Estimated by a model fitted to DFT

θ-aluminum(III) oxide (C2/m), interstitial N (Nᵢ) diffusion, +1 charge state | ML-estimated HSE | migration barrier 1.77 eV
monoclinic indium gallium zinc oxide (P2/m), substitutional Re on the In site next to substitutional B on the Zn site, chemically ordered alloy | ML-HSE | binding energy of the complex (positive = bound) for B_Zn⁺ + Re_In⁰ -> (B_Zn–Re_In)⁺ 0.15 eV